A fitted model's guesses for known or invented materials (not first-principles results):

We ran ML-r2SCAN on an amorphous SiO2/HfO2 stack with an oxide layer whose cations are 75% zirconium and 25% barium (remark: a learned potential made the glass; this method failed a lab check; the HfO2 is largely crystalline) and found that its threshold-voltage change (ΔVTH) is -0.530 V.
When F on Te's site in CaSb2Te4 (space group P-1) (in the growth that favours it most) is calculated with ML-r2SCAN+rVV10 with HSE06 band edges (remark: further charges may be stable), the defect formation energy at mid-gap is 1.32 eV.
We ran ML-r2SCAN+rVV10 on the Zn (10-10)–monolayer MoS2 interface and found that its unrelaxed separation energy per unit area is 0.43 J/m^2.
When SnGeSe4 (space group I-4) is calculated with ML-r2SCAN, the E_f is -0.34 eV atom⁻¹.
When Mn3Ti deposited on amorphous SiO2 is calculated with ML-r2SCAN (remark: a learned potential made the glass), the unrelaxed interfacial separation energy per unit area is 2.28 J/m^2.
When Ta (110) deposited on BaO-terminated BaSnO3 (001) is calculated with ML-r2SCAN+rVV10 with HSE06 band edges, the Schottky barrier to the conduction band is -0.74 eV.
We ran ML-rev-vdW-DF2 on Fe4O5F2 (space group C2/m) and found that its predicted band gap is 0.52 eV.
We ran ML-r2SCAN on a (100) slab of LaIr4Ge2 (space group P42/mnm) and found that its work function Φ is 3.09 eV.
We ran an ML model of a dielectric-dependent hybrid+SOC on the Ba0.5Pb0.5SnO3–YLuO3 heterointerface (substrate: LaScO3(001)) (remark: this method failed a lab check) and found that its Ev(Ba0.5Pb0.5SnO3) - Ev(YLuO3) is -0.51 eV.
We ran ML-r2SCAN with hybrid band edges on amorphous Ti0.7Ga0.3O1.85 on an InGaP2 substrate (remark: a learned potential made the glass; this method failed a lab check) and found that its Ec(Ti0.7Ga0.3O1.85) - Ec(InGaP2) is 0.84 eV.
We ran ML-r2SCAN+rVV10 on P63/mmc Ti2InN(0001) on Pnma Sr2Ge(100) (remark: this method failed a lab check) and found that its work of separation is 1.45 J/m^2.
When N migration by the vacancy mechanism in GaZr4N2S (space group P-6m2) (path: the easiest) is calculated with ML-r2SCAN on a learned potential's paths, the diffusion energy barrier is 2.82 eV.
We ran ML-HSE06 on C on Sb's site in ScPdSb (space group F-43m) (remark: further charges may be stable) and found that its acceptor ionization energy (-/0) is 0.00 eV.
We ran ML-r2SCAN+rVV10 on a (20-1) slab of Mg3TiSe5 (space group C2/m) and found that its surface formation energy is 0.50 J/m^2.
When Sn_{Zn} in Zn2TeSe (space group I-42d) is calculated with ML-r2SCAN+rVV10 with HSE06 band edges (remark: further charges may be stable), the transition level ε(0/+) measured from the VBM is 1.25 eV.
When a (001) slab of Ni(VO)2(PO4)2 (space group P21/c) (from the bulk band edges) is calculated with ML-r2SCAN+U, the ionization potential (IP) is 6.33 eV.
When crystalline ZrNbC2 deposited on amorphous ZrO2 is calculated with ML-r2SCAN (remark: a learned potential made the glass), the unrelaxed interfacial separation energy per unit area is 1.93 J/m^2.
When KNi(CO3)F (space group P-6m2) is calculated with ML-r2SCAN, the predicted band gap is 2.91 eV.
When Ca6MnCdO8 (space group C2/m) (temperature: 300) is calculated with ML-r2SCAN, the direction-averaged phonon thermal conductivity of the isotopically pure crystal at 300 K from the Boltzmann transport equation with r2SCAN is 6.0 W/(m·K).
We ran ML-r2SCAN+rVV10 with HSE06 band edges on C on Sb's site in Ga7AlSb8 (space group F-43m) (in the growth that favours it most) (remark: further charges may be stable) and found that its defect formation energy at mid-gap is 2.04 eV.
When a (010) slab of In2SnSe4 (space group Cc) is calculated with ML-r2SCAN+rVV10, the ionization potential (IP) is 5.59 eV.
When Sr2Y18Sc4Ru3 (space group P4/mmm) is calculated with ML-r2SCAN, the plasma energy is 1.50 eV.
We ran ML-r2SCAN on MnTi2O6 (space group Pnnm) and found that its CBM effective mass is 1.66 m_e.
When amorphous SiO2/HfO2 with a dipole layer of Te oxide (10.9×10¹⁴ cations/cm²) is calculated with ML-r2SCAN (remark: a learned potential made the glass; this method failed a lab check; the HfO2 is largely crystalline), the threshold-voltage change (ΔVTH) is -0.913 V.